ordered MgTe0.8S0.2 (space group #156) (T/K = 300) was studied in ML-r2SCAN+rVV10, where its median relaxation time of heat-carrying phonons equals 35.9 ps.
Within ML-r2SCAN+rVV10, Ag3Cd2KS4Se4Si2 (space group #1) (T/K = 300) is found to have a median relaxation time of heat-carrying phonons of 8.2 ps.
Within ML-r²SCAN, Tm2Se2S (space group C2/m) (at 300 K) is found to have a median relaxation time of heat-carrying phonons of 20.9 ps.
Within ML-r2SCAN+U, AlAuO3 (space group #11) (T/K = 300) is found to have a median relaxation time of heat-carrying phonons of 19.6 ps.
Within ML-r²SCAN, Sm2Si2Sb4O13 (space group P-1) (at 300 K) is found to have a median relaxation time of heat-carrying phonons of 7.9 ps.
PaScTe4 (space group #12) (T/K = 300) was studied in ML-r2SCAN+rVV10, where its median relaxation time of heat-carrying phonons equals 28.1 ps.
BiNbO4 (space group #15) (T/K = 300) was studied in ML-r²SCAN, where its median relaxation time of heat-carrying phonons equals 1.19 ps.
Within ML-r²SCAN, FeGe2S14Sc6 (space group #143) (T/K = 300) is found to have a median relaxation time of heat-carrying phonons of 6.4 ps.